Output of a DFT surrogate for possibly hypothetical materials (not first-principles results)

* CdIn2GeP4 (space group I-42m), P vacancy, in the growth that favours it most: ML-r2SCAN with HSE06 band edges (remark: further charges may be stable) defect formation energy ΔHD,q (q = 0, EF = EV) 1.99 eV
* Zr3O3N2 (space group Cm), C on N's site, in the growth that favours it most: ML-r2SCAN with HSE06 band edges (remark: further charges may be stable) defect formation energy ΔHD,q (q = 0, EF = EV) 3.25 eV
* monoclinic Cd3(NbO4)2 (space group P2_1/c), O_i center, in the growth that favours it most: ML-r2SCAN with HSE06 band edges (remark: further charges may be stable) defect formation energy ΔHD,q (q = 0, EF = EV) 2.12 eV
* FeP2 (space group Pnnm), Si on P's site, in the growth that favours it most: ML-r2SCAN with HSE06 band edges (remark: further charges may be stable) defect formation energy ΔHD,q (q = 0, EF = EV) 1.19 eV
* Ga4In2O9 (space group P-3c1), Ga vacancy, in the growth that favours it most: ML-r2SCAN with HSE06 band edges (remark: further charges may be stable) defect formation energy ΔHD,q (q = 0, EF = EV) 5.98 eV
* YInO3 (space group P63cm), Ga on Y's site, in the growth that favours it most: ML-r2SCAN with HSE06 band edges (remark: further charges may be stable) defect formation energy ΔHD,q (q = 0, EF = EV) 1.47 eV
* orthorhombic Sc2SnSe5 (space group Pbam), Er_Sc center, in the growth that favours it most: ML-r2SCAN with HSE06 band edges (remark: further charges may be stable) defect formation energy ΔHD,q (q = 0, EF = EV) 0.21 eV
* orthorhombic NdP3O9 (space group Pnma), V_Nd center, in the growth that favours it most: ML-r2SCAN with HSE06 band edges (remark: further charges may be stable) defect formation energy ΔHD,q (q = 0, EF = EV) 6.70 eV
* tetragonal Cu2S, H_i center, in the growth that favours it most: ML-r2SCAN with HSE06 band edges (remark: further charges may be stable) defect formation energy ΔHD,q (q = 0, EF = EV) 1.90 eV
* rhombohedral B2AsP (space group R3m), H_i center, in the growth that favours it most: ML-r2SCAN+rVV10 with HSE06 band edges (remark: further charges may be stable) defect formation energy ΔHD,q (q = 0, EF = EV) 3.44 eV
* orthorhombic Na2PtSe2 (space group Cmc2_1), Mn_Pt center, in the growth that favours it most: ML-r2SCAN with HSE06 band edges (remark: further charges may be stable) defect formation energy ΔHD,q (q = 0, EF = EV) 0.47 eV
* tetragonal GaAlAs2 (space group I-42d), Mg_Ga center, in the growth that favours it most: ML-r2SCAN+rVV10 with HSE06 band edges (remark: further charges may be stable) defect formation energy ΔHD,q (q = 0, EF = EV) 1.19 eV
* K2HfSe3 (space group P21/m), K vacancy, in the growth that favours it most: ML-r2SCAN+rVV10 with HSE06 band edges (remark: further charges may be stable) defect formation energy ΔHD,q (q = 0, EF = EV) 0.90 eV
* Ba2CaAl2As4 (space group C2/m), Tb on Ca's site, in the growth that favours it most: ML-r2SCAN+rVV10 with HSE06 band edges (remark: further charges may be stable) defect formation energy ΔHD,q (q = 0, EF = EV) 0.39 eV
* MgZn4S5 (space group P3m1), Al on Mg's site, in the growth that favours it most: ML-r2SCAN with HSE06 band edges (remark: further charges may be stable) defect formation energy ΔHD,q (q = 0, EF = EV) 1.18 eV
* orthorhombic HfO2 (space group Pbca), Ti_Hf center, in the growth that favours it most: ML-r2SCAN with HSE06 band edges (remark: further charges may be stable) defect formation energy ΔHD,q (q = 0, EF = EV) 0.97 eV